Estimated by a model fitted to DFT

formula, space group, system, functional, result
monoclinic HfO2, "P21/c, no. 14", Ca_{Hf}–P_{Hf} complex, ML-HSE, "binding energy of the complex (Ca_{Hf} (q = 0) + P_{Hf} (q = +1) + h⁺ → (Ca_{Hf}–P_{Hf}) (q = +2), positive if bound) 1.17 eV"
4H-SiC, -, O_{Si}–Ti_{Si} complex, ML-estimated HSE, "binding energy of the complex (Fermi level in the middle of the gap, positive if bound) 0.69 eV"